Estimated by a model fitted to DFT

estimated r2SCAN+rVV10 gives Al3Sc(111) on layered boron nitride-type BN(0001) (remark: this method failed its lab check) a separation work of 0.33 J/m2.
estimated r2SCAN+rVV10 gives Fm-3m Pt(111) on P-62m CaAgP(10-10) (remark: this method failed a lab check: work of separation) an ideal work of separation (W_sep) of 2.97 J/m2.
estimated r2SCAN+rVV10 gives tetragonal BaCu2O2(001) on a hexagonal InN(10-10) substrate an ideal work of separation (W_sep) of 1.3 J/m2.
estimated r2SCAN+rVV10 predicts that hexagonal NbSe2(0001) on a cubic ZnSe2(110) substrate (remark: this method failed a lab check: work of separation) has an ideal work of separation (W_sep) of 0.31 J/m2.
estimated r2SCAN+rVV10 gives Fm-3m K2SnCl6(110) on Pmn21 AgCd2GaS4(100) an ideal work of separation (W_sep) of 0.28 J/m2.
estimated r2SCAN+rVV10 gives Pm-3m BaMoO3(100) on I4/mmm Mn2Au(110) an ideal work of separation (W_sep) of 1.96 J/m2.
estimated r2SCAN+rVV10 predicts that hexagonal Nb2GaC(0001) on a hexagonal SrPd5(10-10) substrate has an ideal work of separation (W_sep) of 4.83 J/m2.
estimated r2SCAN+rVV10 predicts that sillenite-type Bi12GeO20(110) on an orthorhombic GdScO3(001) substrate has an ideal work of separation (W_sep) of 1.13 J/m2.